Estimates, from a fitted model

# ML-estimated band gap [eV]; ML-estimated atomic volume Ω [Å³]; ML-estimated bulk modulus B [GPa]; ML-estimated thermal conductivity k [W m⁻¹ K⁻¹]; ML-estimated melting point [K]
Li<sub>1.97</sub>Na<sub>0.03</sub>Se is 3.78, 18.2, 34.1, 5.7, 1458
K2Ca2CoGeS6 is 2.22, 25, 35.0, 1.33, 1251
Ta4V0.45Te8.55I4O is 0.44, 31, 26.3, 0.91, 1066
HfTeO<sub>5</sub> is 3.76, 12.1, 154, 7.1, 1766
NaInHfS<sub>3.8</sub>O<sub>0.2</sub> is 2.43, 23, 45.4, 1.29, 1242
Na2O1.92S0.08 is 3.04, 13.0, 46.5, 2.44, 932
Cu<sub>3</sub>Sb<sub>0.4</sub>Sn<sub>0.6</sub>S<sub>4</sub> (I-42m) is 0.92, 19.5, 71, 2.25, 1005
Tm<sub>0.36</sub>Yb<sub>0.64</sub>VO<sub>4</sub> is 3.65, 13.0, 142, 4.24, 2045
Ca<sub>0.25</sub>Sr<sub>0.75</sub>FeClO<sub>2</sub> is 2.02, 16.6, 67, 2.70, 1383
Ag<sub>2</sub>ZnSn<sub>0.78</sub>Si<sub>0.22</sub>S<sub>4</sub> is 2.17, 22, 57, 0.64, 1195
K2Cu3O7Tm is 1.07, 13.2, 81, 2.96, 1314
CsPrTe2 is 2.29, 41, 26.6, 1.22, 1543
La0.71Y0.29H3 is 2.11, 10.9, 70, 3.37, 1305
SrNi<sub>3</sub>P<sub>8</sub> is 0.41, 15.7, 109, 7.5, 1349
Gd<sub>3.6</sub>Tb<sub>0.4</sub>Si<sub>2</sub>S<sub>3</sub>O<sub>7</sub> (I4<sub>1</sub>/amd) is 3.77, 15.0, 118, 2.13, 1941
CsPbI<sub>2.35</sub>Br<sub>0.65</sub> is 1.97, 44, 12.7, 0.241, 771
Cu<sub>2</sub>ZnSn<sub>0.3</sub>Si<sub>0.7</sub>S<sub>4</sub> is 2.35, 18.7, 86, 1.96, 1338
copper diiodide is 1.48, 32, 17.6, 1.48, 649
AlAs<sub>0.7</sub>P<sub>0.3</sub> is 2.15, 22, 79, 29.9, 2043
Cu<sub>0.2</sub>Rb<sub>0.3</sub>GePb<sub>1.75</sub>S<sub>4</sub> is 1.80, 25, 28.5, 0.54, 1034
Sr0.1Ba0.9ZrTeO6 is 3.97, 15.6, 86, 3.71, 1972
Ag<sub>1.99</sub>S<sub>0.94</sub>O<sub>0.06</sub> is 1.18, 18.8, 63, 0.345, 1027
NdFeNiO<sub>4</sub> is 2.09, 11.7, 155, 4.72, 1832
Al0.4Bi3.6GeSe7 is 0.60, 27, 44.2, 0.56, 930
Y<sub>3</sub>AlS<sub>6</sub> is 3.09, 22, 75, 1.88, 1692
Rb<sub>0.75</sub>Na<sub>0.25</sub>AsS<sub>2</sub> is 2.31, 28, 16.5, 0.83, 695
Ga<sub>0.86</sub>In<sub>0.14</sub>As<sub>0.134</sub>Sb<sub>0.866</sub> is 0.59, 28, 58, 5.1, 934
ZnSe<sub>0.9</sub>S<sub>0.1</sub>O<sub>3</sub> is 4.78, 13.4, 55, 1.51, 963
EuCu<sub>2</sub>ZnSe<sub>4</sub> is 1.33, 22, 60, 1.50, 1228
TiCuSnTe<sub>4</sub> is 0.16, 27, 33.3, 0.90, 963
Ba<sub>0.92</sub>Ca<sub>0.08</sub>V<sub>2</sub>SeO<sub>8</sub> is 2.36, 14.4, 48.2, 1.55, 1108
NaZrCu3S4 is 2.30, 20, 52, 1.35, 1300